Estimated by a model fitted to DFT

{"formula": "monoclinic ZrO2", "sg": "P21/c", "case": "Ta on Zr's site next to interstitial Cr", "xc": "ML-HSE06", "binding energy (energy cost of separating the pair) for neutral pair from neutral constituents [eV]": 0.5}